Estimates, from a fitted model

For each compound: ML-estimated volume per atom [Å³]; ML-estimated bulk modulus [gigapascals]; ML-estimated enthalpy of formation [eV/atom]
PdPb2Br6: 30.1, 21, -0.78
AlH3GeSO7: 9.77, 52, -1.78
NaCaN: 16.92, 66, -0.53
zinc hexafluoroarsenate (Zn(AsF6)2): 13.47, 19, -2.30
Ima2 Na2CaSi4: 23.7, 37, -0.20
Zn2SiTe4: 29.3, 35, -0.41
P21/c AuH6IN2SY3: 15.41, 39, -1.02
Ca2Li2ClF7: 13.22, 54, -3.26
KY3Pb3F22: 15.40, 28, -3.09
Zn4CN4: 12.40, 110, -0.17
Cmc21 AuO2Br: 18.13, 35, -0.14
BaTlPSe4: 30.1, 23, -0.93
Si2Sb2Mo3: 17.71, 120, -0.23
Nb4Ge5: 16.62, 170, -0.42
MgPtF6: 12.26, 31, -2.36
Y5Mg5Al12Ru4P6: 17.87, 100, -0.79